Surrogate-model predictions

| compound | method | remark | work of separation [J/m^2] |
|---|---|---|---|
| ScPt3 (100) with a Sc5Si3 (0001) overlayer | ML-estimated r2SCAN+rVV10 | - | 4.06 |
| Rh (111) with a TiGa3 (101) overlayer | ML-estimated r2SCAN+rVV10 | - | 4.37 |
| Au (110) with an YSi (001) overlayer | ML-estimated r2SCAN+rVV10 | - | 2.89 |
| Pd2Ge (11-21) with a TiRu (110) overlayer | ML-estimated r2SCAN+rVV10 | - | 3.76 |
| cubic ZnS (110) with a TiO2 (112) [I4_1/amd] overlayer | ML-estimated r2SCAN+rVV10 | - | 0.69 |
| MgS (100) with a Be (0001) overlayer | ML-estimated r2SCAN+rVV10 | this method failed a lab check: work of separation | 0.41 |
| Fe3Al2Si3 (001) with a BaSiF6 (11-20) overlayer | ML-estimated r2SCAN+rVV10 | - | 0.7 |
| Sr2Si (100) with a ZrTe (10-11) overlayer | ML-estimated r2SCAN+rVV10 | this method failed a lab check: work of separation | 1.09 |
| AlInAs2 (001) [zincblende (100)] with a cubic CsPbBr3 (100) overlayer | ML-estimated r2SCAN+rVV10 | - | 0.71 |
| SrPd2 (100) with a PtAl (100) overlayer | ML-estimated r2SCAN+rVV10 | - | 2.4 |
| ZrH2 (101) with a TbHg (111) overlayer | ML-estimated r2SCAN+rVV10 | - | 2.04 |
| K2MgH4 (001) with a TaC (100) overlayer | ML-estimated r2SCAN+rVV10 | this method failed a lab check: work of separation | 0.46 |